Ho2Th3V2RuC2 [C2] by ML-DFT (r2SCAN) → free-carrier plasma frequency 1.96 eV
intermetallic HfFePdAl [F-43m] by ML-DFT (r2SCAN) → free-carrier plasma frequency 3.53 eV
potassium strontium chromium telluride (KSr2Cr3Te8) [C2/m] by ML-r²SCAN+rVV10 → free-carrier plasma frequency 2.02 eV
intermetallic Pd3Fe2Zn [P4/mmm] by ML-DFT (r2SCAN) → free-carrier plasma frequency 5.85 eV